Machine-learning estimates, not calculations

Q: What does estimated HSE06 give for a single Sn atom replacing Ge with one Ca atom in place of a host Ge atom as its nearest neighbour in alpha-quartz GeO2 (P3121) (remark: shallow levels aren't counted)?
A: The transition level below conduction band (+1/0) is 4.51 eV.

Q: What does ML-HSE06 give for interstitial H paired with an extra, interstitial Ni atom in 2H-WS2 (P63/mmc) (remark: shallow levels aren't counted)?
A: The ε(+1/0) measured down from the conduction band edge is 0.84 eV.

Q: What does ML-estimated HSE06 give for Mo on Ga's site next to S on P's site in zinc-blende GaP (remark: shallow levels aren't counted)?
A: The energy of the +1/0 transition below the conduction band bottom is 1.04 eV.

Q: What does estimated HSE06 give for a Sb atom occupying a Si site paired with Zn at a Si site in silicon (remark: shallow levels aren't counted)?
A: The transition level below conduction band (0/-1) is 0.85 eV.

Q: What does ML-HSE06 give for the 1NN complex of the Cl-on-N substitution with a single Sb atom replacing B in c-BN (remark: shallow levels aren't counted)?
A: The E_C − ε(+4/+2) is 3.63 eV.

Q: What does surrogate HSE06 give for an interstitial N atom with the F interstitial as its nearest neighbour in cuprite (Cu2O) (remark: shallow levels aren't counted)?
A: The energy of the -1/-2 transition below the conduction band bottom is 0.32 eV.

Q: What does ML-estimated HSE06 give for the nearest-neighbour pair of a single N atom replacing O and the F-on-O substitution in bixbyite Sc2O3 (remark: shallow levels aren't counted)?
A: The CBM-referenced depth of ε(+1/0) is 3.85 eV.

Q: What does ML-predicted HSE06 give for the nearest-neighbour configuration of a single Lu atom replacing Hf and substitutional Re on the Hf site in polar orthorhombic HfO2 (remark: shallow levels aren't counted)?
A: The CBM-referenced depth of ε(+1/0) is 3.26 eV.

Task: estimate the surrogate HSE06 result for Fe on Si's site next to interstitial Na in alpha-quartz SiO2 (P3221) (remark: shallow levels aren't counted).
Answer: ε(0/-2) measured down from the conduction band edge 0.47 eV

Q: What does ML-estimated HSE06 give for the Nb_In-Co_i pair in bixbyite In2O3 (Ia-3) (remark: shallow levels aren't counted)?
A: The +5/+4 level below the conduction band minimum is 2.23 eV.

Task: estimate the ML-estimated HSE06 result for the nearest-neighbour pair of a vacancy left by a missing C atom and the Na_C substitutional defect in 4H-SiC (remark: shallow levels aren't counted).
Answer: ε(-1/-2) measured down from the conduction band edge 0.45 eV

Task: estimate the ML-predicted HSE06 result for N on the O sublattice and Nb occupying one Al site on neighbouring sites in corundum (Al2O3) (remark: shallow levels aren't counted).
Answer: +5/+3 thermodynamic level below the CBM 7.75 eV

Q: What does ML-predicted HSE06 give for a copper interstitial beside the zirconium vacancy in monoclinic ZrO2 (P21/c) (remark: shallow levels aren't counted)?
A: The +1/-1 thermodynamic level below the CBM is 3.75 eV.

Task: estimate the ML-HSE06 result for Na at a site normally held by Hf adjacent to the Y-on-Zr substitution in HfZrO4 (Pc) (an ordered alloy) (remark: shallow levels aren't counted).
Answer: +2/+1 transition level relative to the CBM (downward) 5.16 eV

Q: What does ML-predicted HSE06 give for a nearest-neighbor pair of substitutional Zr on the C sublattice and P in place of one C atom in C (Fd-3m) (remark: shallow levels aren't counted)?
A: The transition level below conduction band (0/-1) is 0.73 eV.

Task: estimate the surrogate HSE06 result for a fluorine atom occupying an oxygen site paired with gallium in place of one oxygen atom in beta-Ga2O3 (C2/m) (remark: shallow levels aren't counted).
Answer: E_C − ε(+4/+2) 2 eV